Machine-learning estimates, not calculations

We ran estimated HSE06 on B on Hf's site next to interstitial Co in monoclinic HfO2 (P21/c) (remark: shallow levels aren't counted) and found that its (0/1+) thermodynamic transition level above the valence band edge is 3.1 eV.
When Lu on Al's site next to Ta on Al's site in α-Al2O3 (R-3c) is calculated with surrogate HSE06 (remark: shallow levels aren't counted), the (3-/2-) thermodynamic transition level above the valence band edge is 7.99 eV.